According to ML-r²SCAN+rVV10, the CdI2O6 homobilayer (remark: this method failed a lab check) has a work of adhesion of 0.789 J/m^2.
According to ML-r²SCAN+rVV10, the CuSeBr homobilayer (remark: this method failed a lab check) has a work of adhesion of 0.303 J/m^2.